formula  space group  theory  remark  result
Au4Pt3Cu3InCa  P3m1  ML-r²SCAN  -  modulus of rigidity (G) 34.2 GPa
amorphous Ta47La41Fe12 oxide  -  ML-r²SCAN+rVV10  a learned potential made the glass  per-atom formation energy -3.33 eV per atom